# Surrogate-model predictions for possibly hypothetical materials (not calculations)

P4_2/nmc zirconia(001)/P-4m2 AlInAs2(001) [zincblende (100)]; ML-r2SCAN+rVV10 with HSE06 band edges; valence offset (film less substrate): -4.23 eV
C2/c lithium orthotantalate (001)/Pmn2_1 Te2SO7(110), lattice match 2; ML-r2SCAN+rVV10 with HSE06 band edges; valence offset (film less substrate): -0.01 eV